## MgZr5In3 (space group P63/mcm)
ML-r2SCAN results
unscreened plasma energy of the conduction electrons: 2.81 eV

## tungsten disulphide (space group P6₃/mmc), missing W atom (V_W), defect formation energy minimized over growth conditions
ML-r2SCAN+rVV10 with HSE06 band edges results
remark: further charges may be stable
charge-state +2 formation energy (EF at the VB maximum): 4.91 eV

## W₂PaAcS₈ (space group I4̄)
ML-r2SCAN+U shifted to the HSE06 gap results
double refraction for 589 nm light: 0.43

## TiAg₆P₆Pd₂S₁₈ (space group P31m)
ML-r2SCAN+rVV10 results
maximum phonon gap: 89 1/cm

## Ca5Ga6Cu2Ir5Pd (space group I4/mcm)
ML-r2SCAN results
optical absorption per unit volume of a small spherical particle in water between 700 and 1350 nm: 5.43 μm²/μm³

## Al₂Rh₂Sr (space group P4/nmm)
ML-r2SCAN results
daylight transmittance of a 10 nm film: 26.8 %

## ErAuPb (space group F-43m)
ML-r2SCAN results
energy of zero-point lattice vibrations: 17.5 meV per atom

## SnGaSb (space group P6₃mc)
ML-r2SCAN+rVV10 results
imaginary dielectric function ε2 (interband only) at 1 eV: 28.9

## Cu₂Ge₃ (space group C2/c)
ML-r2SCAN results
lateral contraction ratio ν: 0.316

## Nb₃VO₆ (space group R3̄)
ML-r2SCAN+U results
average sound velocity: 4.27 km/s

## Lu₂CuSiAg₂O₇ (space group P1), T/K = 300
ML-r2SCAN results
four-phonon percentage of the total scattering rate of heat-carrying phonons: 19.8

## NiPdLa (space group P6̄2m)
ML-r2SCAN results
incompressibility K: 94 GPa